1. Rb2CePuAg2Cl12 in P-31c: ML-HSE06 predicted bandgap energy 1.64 eV
2. Ge2TaO5N in I4_1md: ML-HSE06 predicted bandgap energy 3.82 eV